ML-r²SCAN shifted to the HSE06 gap predicts that Bi₆ZnO₁₆S₂ (C2, #5) has an optical birefringence (λ → ∞) of 0.084.
ML-r²SCAN shifted to the HSE06 gap gives HgZnTe₄C₄N₄ (I4̄, #82) an optical birefringence (λ → ∞) of 0.167.